K2B12H12 (Fm-3) was studied in ML-DFT-r2SCAN, where its ε∞ equals 2.47.

Within ML-DFT-HSE06, C17H22V2O2 (#1) is found to have a predicted band gap of 3.30 eV.

Within ML-DFT-r2SCAN, a (310) slab of chromium monocarbide (#109) is found to have an E_vac − EF of 4.20 eV.

Within ML-RPBE, the (001) surface of Sr4PtCu3 (Pmm2) is found to have a RPBE-calculated adsorption energy E_ads for CO of -0.75 eV.

La3As2O (#62) was studied in ML-DFT-r2SCAN, where its predicted band gap equals 0.00 eV.

NaTaxSb1−xO3 (x = 0.25)/PbTixGe1−xO3 (x = 0.25), (001) orientation, at the in-plane lattice constant of SrSnO3 was studied in an ML model of a dielectric-dependent hybrid with spin–orbit coupling (remark: this method failed a lab check), where its VBO (NaTa0.25Sb0.75O3 relative to PbTi0.25Ge0.75O3) equals -1.37 eV.

Within ML-r2SCAN+rVV10 with HSE06 band edges, antisite phosphorus on the cesium sublattice in Na2CsP11 (#4) (optimal growth conditions for forming the defect) (remark: further charges may be stable) is found to have a defect formation energy at mid-gap of 1.52 eV.

In3Ba on top of SiO2 was studied in ML-DFT-r2SCAN (remark: a learned potential made the glass), where its ideal work of separation with unrelaxed surfaces equals 1.24 J m-2.

Within ML-DFT-r2SCAN, a (20-21) slab of Ga2Ca2Se2O3 (#164) is found to have an E_surf of 0.63 J m-2.

Within ML-DFT-r2SCAN, a (211) slab of MgSr2TeO6 (#225) is found to have an E_surf of 1.49 J m-2.

A neutral vacant oxygen site in C14H12B2O4 (#14) (at the O-rich extreme) was studied in ML-DFT-r2SCAN, where its E_form equals 4.66 eV.

Within ML-DFT-r2SCAN, In3AsS6 (#15) is found to have a high-frequency dielectric constant ε∞ (r2SCAN) of 7.86.

Within ML-r2SCAN+rVV10, C12H8Cl2CoP4 (P42/mcm) is found to have an effective hole mass of 11.4 m_0.

Within ML-DFT-r2SCAN, an amorphous SiO2–HfO2 dielectric stack incorporating a layer of Ta–B–O with cation fractions of 75% Ta and 25% B (remark: a learned potential made the glass; this method failed a lab check; the HfO2 is largely crystalline) is found to have a ΔVth of -0.211 V.

Va_Na migration in WNa4Se4S (#4) (ion charge: 2, path: the easiest) was studied in ML-r2SCAN+rVV10 on a learned potential's paths, where its migration barrier equals 0.36 eV.

NaHoO2 (R-3m) was studied in ML-DFT-HSE06, where its ε∞ equals 3.23.

Within ML-r2SCAN+rVV10 with HSE06 band edges, Cu2CdSnTe4(001)/cubic C(100) is found to have a VBO (Cu2CdSnTe4 relative to C) of 1.11 eV.

TiTaN2 (R-3m) was studied in ML-PBEsol with spin–orbit coupling, where its electrical resistivity at 300 K equals 17.5 μΩ·cm.

Gd on Ag's site in AgGa2AsSe2 (I-4m2) was studied in ML-DFT-HSE06 (remark: further charges may be stable; 4f levels left out), where its ε(1+/0) − Ev equals 0.88 eV.

Within ML-DFT-r2SCAN, Gd2Ti12Si3Sn3O39 (R3m) is found to have an electron band mass of 4.2 m_0.

Within ML-DFT-HSE06, Si on B's site in BaZn(BO3)F (P-6) (remark: further charges may be stable) is found to have an ε(0/1−) − Ev of 3.89 eV.

Within ML-DFT-r2SCAN, Al and Mg on each other's sites in Mg2AlTe2N (Cmc21) (charge: 0) is found to have an E_f (close antisite pair) of 1.04 eV.

a-Sc2O3-Al2O3 (molar ratio 96:4) was studied in ML-r2SCAN with HSE06's shift (remark: a learned potential made the glass; this method failed a lab check), where its predicted band gap energy by the Tauc method equals 5.40 eV.

Within ML-r2SCAN+rVV10, a-SnO2–ZnO–In2O3–TiO2 (36.5 mol% SnO2, 33.1 mol% ZnO, 10.5 mol% In2O3, 19.9 mol% TiO2) (remark: a learned potential made the glass) is found to have a formation energy per atom (E_form) of -2.03 eV per atom.

Within ML-DFT-r2SCAN, Sr2Ba7Si4S2 (#109) (remark: without LO-TO splitting) is found to have a highest phonon wavenumber at q = 0 (without LO–TO splitting) of 321 cm-1.

Within ML-r2SCAN+rVV10 with HSE06 band edges, Ag2GeS3(100)/Ba3MgNb2O9(01-11) is found to have a VBO (Ag2GeS3 relative to Ba3MgNb2O9) of 1.76 eV.

Within an ML model of a dielectric-dependent hybrid with spin–orbit coupling, NaTaO3/KxAg1−xTaO3 (x = 0.5), (001) orientation, at the in-plane lattice constant of SrTiO3 (remark: this method failed a lab check) is found to have a CBO (K0.5Ag0.5TaO3 relative to NaTaO3) of -0.35 eV.

Within ML-DFT-r2SCAN, a-SiO2–Ga2O3–TiO2 (72 mol% SiO2, 24.2 mol% Ga2O3, 3.7 mol% TiO2) (remark: a learned potential made the glass) is found to have a formation energy per atom (ΔEf) of -2.70 eV per atom.

a-SiO2–La2O3–Al2O3–Y2O3 (51.9 mol% SiO2, 23 mol% La2O3, 14.1 mol% Al2O3, 11.1 mol% Y2O3) was studied in ML-DFT-r2SCAN (remark: a learned potential made the glass), where its formation energy per atom (ΔEf) equals -3.38 eV per atom.

BiLiO2 (#92) was studied in ML-DFT-HSE06, where its predicted band gap equals 3.21 eV.

CuInO2(01-12)/MgBe2N2(0001) was studied in ML-r2SCAN+rVV10 with HSE06 band edges, where its VBO (CuInO2 relative to MgBe2N2) equals -0.06 eV.

Within ML-r2SCAN on a learned potential's paths, iron diffusing interstitially in Fe7PIrPt2 (#187) (path: the easiest) is found to have a migration barrier of 0.50 eV.